| Crystal | Space group | Functional | Result |
|---|---|---|---|
| Ag2Cu(NO3)4 | P-1 | ML-r²SCAN | mean electron effective mass 19 electron masses |
| Rb3Zn2Br9 | Cmme | ML-r2SCAN+U+rVV10 and HSE06 | static dielectric constant 8 |